Rough figures, taken from calculations and perturbed at random

Within approximate HSE06, the La_Zr substitutional defect immediately neighbouring Nb substituting for Zr in m-ZrO2 is found to have a binding energy (positive if they attract) (La_Zr(-1) + Nb_Zr(+1) → La_Zr–Nb_Zr(0)) of -0.29 eV.

Within approximate HSE06, a single C atom replacing Al with Ga on the Al sublattice as its nearest neighbour in alpha-Al2O3 (space group R-3c) (remark: C_Al–Ga_Al(-5) can rearrange into a lower defect; C_Al–Ga_Al(-5) has rearranged away from the named sites; the host may rearrange around C_Al–Ga_Al(-5); some electrons of C_Al–Ga_Al(-5) may be the host's own; C_Al–Ga_Al(-5) may not be converged; the host may rearrange around C_Al(-3); some electrons of Ga_Al(-2) may be the host's own) is found to have a binding energy evaluated at the conduction band's bottom of 1.59 eV.

Sn on Si's site next to interstitial Li in c-Si was studied in approximate HSE06, where its binding energy (positive if they attract) (Sn_Si(0) + Li_i(+1) → Sn_Si–Li_i(+1)) equals -0.05 eV.

A vacancy of Ga next to interstitial H in wurtzite GaN (space group P63mc) was studied in approximate HSE06, where its -1/-2 ionization level above the VBM equals 1.53 eV.

An extra H atom between lattice sites directly beside Y occupying one Hf site in HfO2 (space group Pca21) was studied in approximate HSE06, where its binding energy with pair and constituents neutral equals 5.55 eV.